# Estimates from a network trained on simulations for real and hypothetical materials (not simulated directly)

At the ML-r2SCAN with HSE06's shift level, a-Si54Te21Cu17Se8 (remark: a learned potential made the glass; this method failed a lab check) shows an estimated Tauc gap of 1.08 eV.